| compound | symmetry | system | theory | remark | E(+/0) - E_VBM [eV] |
|---|---|---|---|---|---|
| Li8PbO6 | R-3, rhombohedral | fluorine substitutional on oxygen | ML-HSE06 | further charges may be stable | 3.32 |
| ZnV2Se6 | C2 | F on Se's site | ML-r2SCAN with HSE06 band edges | further charges may be stable | 0.44 |
| Bi2Te3 | Pnma | Sb on Te's site | ML-HSE06 | further charges may be stable | 0.39 |
| C7H14BrNO | P-1 | interstitial Li | ML-DD-RSH-CAM | further charges may be stable | 6.44 |
| Ra2SrPoO6 | R-3, rhombohedral | polonium interstitial | ML-r2SCAN with HSE06 band edges | further charges may be stable | 2.63 |
| ScVO4 | Cmcm, orthorhombic | chlorine substitutional on oxygen | ML-r2SCAN with HSE06 band edges | further charges may be stable | 3.18 |
| AgTiO(AsO4) | C2/c | N on As's site | ML-DD-RSH-CAM | further charges may be stable | 1.37 |
| WO3 | Pbcn | interstitial H | ML-HSE06 | further charges may be stable | 2.92 |
| FeGeTe3 | R-3, rhombohedral | iodine substitutional on tellurium | ML-r2SCAN+rVV10 with HSE06 band edges | further charges may be stable | 0.82 |
| K2Zn(H2P2O7)2·2H2O | P-1 | Ru on Zn's site | ML-DD-RSH-CAM | further charges may be stable | 5.61 |
| ordered CoSb2.25As0.75 | R-3, rhombohedral | cobalt monovacancy | ML-r2SCAN with HSE06 band edges | further charges may be stable | 0.25 |
| MgGa2GeN4 | I-42m, tetragonal | aluminum substitutional on magnesium | ML-HSE06 | further charges may be stable | 3.46 |
| ordered AgInSe1.5S0.5 | C2, monoclinic | praseodymium substitutional on silver | ML-HSE06 | further charges may be stable; 4f levels left out | 1.14 |
| Ba3SiO5 | I4/mcm, tetragonal | tellurium substitutional on oxygen | ML-DD-RSH-CAM | further charges may be stable | 1.91 |
| Zn2GaO2P | Cmc21 | Ga on Zn's site | ML-r2SCAN with HSE06 band edges | further charges may be stable | 2.25 |
| SrMgZnP2 | Cmc21, orthorhombic | aluminum substitutional on zinc | ML-r2SCAN with HSE06 band edges | further charges may be stable | 1.44 |